Estimates for ideal, clean interfaces

When Sr2Nb5O9 (001) [P4/mmm]/Ba2NF (0001) [R-3m] is calculated with estimated r²SCAN+rVV10 (remark: this method failed a lab check: work of separation), the interfacial work of separation is 0.9 J/m^2.
We ran estimated r²SCAN+rVV10 on zinc (0001)/sodium oxide (111) (antifluorite type) (remark: this method failed a lab check: a work of adhesion's change between two substrates) and found that its interfacial work of separation is 0.6 J/m^2.
When Sr3SnO (100) [Pm-3m]/zinc gallium telluride (001) [I-4] is calculated with estimated r²SCAN+rVV10 (remark: this method failed a lab check: work of separation), the interfacial work of separation is 1.6 J/m^2.
We ran estimated r²SCAN+rVV10 on In(101) on WSi-ended W5Si3(110) (W5Si3 structure) (remark: this method has passed no lab check, and failed one on pairs that react) and found that its interfacial work of separation is 2.5 J/m^2.
We ran estimated r²SCAN+rVV10 on sodium (100) [Im-3m]/ScRh3 (110) [Pm-3m] and found that its interfacial work of separation is 1.6 J/m^2.
We ran estimated r²SCAN+rVV10 on I4/mcm Mo5Si3(101) on P-62m Pd2Si(11-21) and found that its interfacial work of separation is 3.8 J/m^2.
We ran estimated r²SCAN+rVV10 on rhenium (0001) [P63/mmc]/barium triselenide (100) [P-421m] (remark: this method failed a lab check: work of separation) and found that its interfacial work of separation is 3 J/m^2.
When C2/c Cu6Sn5(100) on Fm-3m Co2MnGe(110) is calculated with estimated r²SCAN+rVV10, the interfacial work of separation is 2.6 J/m^2.
We ran estimated r²SCAN+rVV10 on sodium (111) [Im-3m]/niobium diselenide (0001) [P63/mmc] and found that its interfacial work of separation is 1.6 J/m^2.
When dinickel germanide (001) [Pnma]/Ti5Al2C3 (0001) [R-3m] is calculated with estimated r²SCAN+rVV10, the interfacial work of separation is 4.8 J/m^2.
We ran estimated r²SCAN+rVV10 on praseodymium scandate (001) [Pnma]/lanthanum copper oxyselenide (102) [P4/nmm] and found that its interfacial work of separation is 1.2 J/m^2.
We ran estimated r²SCAN+rVV10 on dysprosium dihydride (110) [Fm-3m]/Cu2SiS3 (010) [Cc] (remark: this method failed a lab check: work of separation) and found that its interfacial work of separation is 1.8 J/m^2.
When Ti8C5 (01-12) [R-3m]/barium stannate (100) [Pm-3m] is calculated with estimated r²SCAN+rVV10 (remark: this method failed a lab check: work of separation), the interfacial work of separation is 3.4 J/m^2.
We ran estimated r²SCAN+rVV10 on copper dialuminide (211) [I4/mcm]/cadmium (10-11) [P63/mmc] and found that its interfacial work of separation is 1.7 J/m^2.
When CuAl (001) [C2/m]/SrNbO3 (100) [Pnma] is calculated with estimated r²SCAN+rVV10, the interfacial work of separation is 2 J/m^2.
We ran estimated r²SCAN+rVV10 on copper germanium telluride (101) [Imm2]/hafnium diselenide (0001) [P-3m1] (remark: this method failed a lab check: work of separation) and found that its interfacial work of separation is 0.3 J/m^2.
When sodium (100) [Im-3m]/copper(I) iodide (100) [F-43m] is calculated with estimated r²SCAN+rVV10 (remark: this method failed a lab check: work of separation), the interfacial work of separation is 0.5 J/m^2.
We ran estimated r²SCAN+rVV10 on titanium aluminum carbide 312 (0001) [P63/mmc]/HoHg (100) [Pm-3m] and found that its interfacial work of separation is 3.3 J/m^2.
We ran estimated r²SCAN+rVV10 on niobium diboride (0001) [P6/mmm]/Pd7Se4 (110) [P21212] and found that its interfacial work of separation is 4.1 J/m^2.
We ran estimated r²SCAN+rVV10 on V3B4 (110) [Immm]/TiRe (111) [Pm-3m] and found that its interfacial work of separation is 5 J/m^2.
We ran estimated r²SCAN+rVV10 on beryllium (0001)/Ti-terminated Ti2AlC (0001) (211 MAX type) (remark: this method has passed no lab check, and failed one on pairs that react) and found that its interfacial work of separation is 4.4 J/m^2.
We ran estimated r²SCAN+rVV10 on zirconium monotelluride (10-11) [P-6m2]/gold(III) oxide (010) [Fdd2] (remark: this method failed a lab check: work of separation) and found that its interfacial work of separation is 6.6 J/m^2.
We ran estimated r²SCAN+rVV10 on triiron silicide (100) [Fm-3m]/lithium telluride (111) [Fm-3m] (remark: this method failed a lab check: work of separation) and found that its interfacial work of separation is 0.9 J/m^2.
We ran estimated r²SCAN+rVV10 on aluminum antimonide (110) [F-43m]/rubidium auride oxide (110) [Pm-3m] and found that its interfacial work of separation is 0.3 J/m^2.